Estimates, from a fitted model

Columns: ML-estimated Debye temperature θ_D [kelvins]; ML-estimated volume per atom [Å³]; ML-estimated bulk modulus [GPa]
Si$_{0.8}$Ge$_{0.2}$C is 996 10.63 218
Eu3CdTi2Ru15As9 is 309 15.87 165
Sc$_4$Co is 299 21.2 64
Er$_{0.51}$Ca$_{4.49}$Ge$_4$ is 314 25.5 52
Rh$_{0.95}$Pd$_{0.05}$ is 467 13.86 262
Rb$_2$FeBiO$_4$ is 237 19.15 42.7
P6$_3$/mmc AlV$_2$N is 665 11.55 180
Cr0.9Al0.1SiTe3 is 218 27.4 35.3